Compound & Space group & Method & Remark & Result \\
\hline
Y$_8$Se$_4$S$_3$ & C2/m & ML-r2SCAN & - & plasma frequency 2.76 eV \\
non-crystalline Ga$_{35}$Ge$_{13}$Se$_{36}$Te$_{16}$ & - & ML-r2SCAN with HSE06's shift & a learned potential made the glass; this method failed a lab check & estimated optical band gap E$_g$ from the Tauc plot 1.15 eV \\
non-crystalline Mg$_{0.5}$Si$_{0.39}$B$_{0.11}$O$_{1.445}$ & - & ML-r2SCAN with HSE06's shift & a learned potential made the glass; this method failed a lab check & estimated optical band gap E$_g$ from the Tauc plot 5.90 eV \\
LiErSe$_2$(10$\bar{1}$1) & R$\bar{3}$m & ML-r2SCAN & - & surface energy per unit area 0.55 J/m² \\
ScN(100) (Fm$\bar{3}$m)/Sr$_2$Sn(100) (Pnma) heterojunction & - & ML-r2SCAN+rVV10 with HSE06 band edges & - & ΔE$_v$ (ScN relative to Sr$_2$Sn) -1.08 eV \\
Sr$_2$Y$_6$In$_5$Ni$_{10}$Ag & P2/m & ML-r2SCAN & - & estimated E$_g$ 0.00 eV \\
Mo$_5$Au$_7$ & Cm & ML-r2SCAN & - & plasma frequency 3.50 eV \\
In0.6875Al0.0625Ga0.25P/Al0.6875Ga0.3125As0.6875P0.3125 on GaAs(001) & - & ML-HSE06 with spin–orbit coupling & this method failed a lab check & ΔE$_c$ (Al$_{0.6875}$Ga$_{0.3125}$As$_{0.6875}$P$_{0.3125}$ relative to In$_{0.6875}$Al$_{0.0625}$Ga$_{0.25}$P) 0.11 eV \\
TlAcSeS & P4/mmm & ML-r2SCAN+rVV10 & - & electron effective mass m* 0.39 m0 \\
SrLaIrO6 & P312 & ML-r2SCAN & - & ΔE$_f$ -2.06 eV/atom \\
Na$_2$CuP & I222 & ML-r2SCAN & - & average LTC at room temperature excluding isotope scattering, from r2SCAN Boltzmann transport calculations 1.92 W m⁻¹ K⁻¹ \\
non-crystalline TiCaO$_x$N$_y$ (Ti:Ca = 57:43, O:N = 90:10) & - & ML-r2SCAN & a learned potential made the glass & static dielectric constant 20.2 \\